Approximate values from a learned model for materials that may not exist (not first-principles results):

Task: estimate the ML-r2SCAN result for the Be2ZnGaFe12 (1 1 0) surface in I41/amd, tetragonal.
Answer: work function Φ 4.4 eV